Estimates for ideal, clean interfaces

* silver gallium telluride (110) with a TaRu(101) overlayer: ML-estimated r²SCAN+rVV10 (remark: this method failed a lab check: work of separation) work of separation 2.1 J/m^2
* iron diselenide (010) with an iron palladium (101) overlayer: ML-estimated r²SCAN+rVV10 (remark: this method failed a lab check: work of separation) work of separation 2.1 J/m^2
* strontium selenide (100) with a niobium phosphide (101) overlayer: ML-estimated r²SCAN+rVV10 (remark: this method failed a lab check: work of separation) work of separation 0.8 J/m^2
* IrGe(001) with a Nb3S4(11-20) overlayer: ML-estimated r²SCAN+rVV10 work of separation 1.4 J/m^2
* NaTmS2(10-14) with an iron platinum (001) overlayer: ML-estimated r²SCAN+rVV10 (remark: this method failed a lab check: work of separation) work of separation 2.3 J/m^2
* zinc thioaluminate (110) with a cubic zirconia(110) overlayer: ML-estimated r²SCAN+rVV10 work of separation 0.9 J/m^2
* thallium fluoride (100) with a BaSiN2(010) overlayer: ML-estimated r²SCAN+rVV10 work of separation 0.3 J/m^2
* monoclinic gallium oxide (100) with an AgCd2GaS4(110) overlayer: ML-estimated r²SCAN+rVV10 work of separation 0.4 J/m^2
* Ba(110) on VB(101) (CrB structure): ML-estimated r²SCAN+rVV10 (remark: this method has passed no lab check, and failed one on pairs that react) work of separation 2.1 J/m^2
* Si3Ge(112) [diamond structure (110)] with an yttrium orthoferrite (001) overlayer: ML-estimated r²SCAN+rVV10 work of separation 2.4 J/m^2
* nickel(111) deposited on BaO-ended cubic perovskite-structured barium stannate (001): ML-estimated r²SCAN+rVV10 (remark: this method failed a lab check: a work of adhesion's change between two substrates) work of separation 0.8 J/m^2
* Bi2GeTe4(0001) with a Hf3Al3C5(0001) overlayer: ML-estimated r²SCAN+rVV10 (remark: this method failed a lab check: work of separation) work of separation 1.5 J/m^2
* lutetium titanate (110) with a tantalum triselenide (001) overlayer: ML-estimated r²SCAN+rVV10 (remark: this method failed a lab check: work of separation) work of separation 0.4 J/m^2
* Mo2GaC(10-12) with a PtCoO2(11-20) overlayer: ML-estimated r²SCAN+rVV10 work of separation 2.8 J/m^2
* Pnma Ni2Si(100) on Fm-3m LiCl(100): ML-estimated r²SCAN+rVV10 (remark: this method failed a lab check: work of separation) work of separation 0.9 J/m^2
* Y(0001) on Sr-ended SrZrO3(010) (orthorhombic perovskite structure): ML-estimated r²SCAN+rVV10 (remark: this method failed a lab check: a work of adhesion's change between two substrates) work of separation 1.5 J/m^2